Estimates from a network trained on simulations for possibly hypothetical materials (not calculations)

crystal	space group	case	method	remark	result
AgCd2InS4	I-42m	-	ML-GW (G₀W₀@HSE06)	-	predicted bandgap 2.2 eV
In₂Rh	#123	(112) face	ML-DFT-r2SCAN	-	work function 4.3 eV
amorphous Si73Al27 oxynitride with 75% N	-	-	ML-r2SCAN+rVV10	a learned potential made the glass	E_form -1.6 eV per atom
IrZrBa₂O₆	#87	V_O⁰, O-rich	ML-DFT-r2SCAN	-	formation energy E_f 4.2 eV